ML estimates for real and hypothetical materials.

Within ML-HSE, Ba on Fe's site in Ba3FeUS6 (R-3c) (remark: further charges may be stable) is found to have a donor level (0/+) above E_v of 0.9 eV.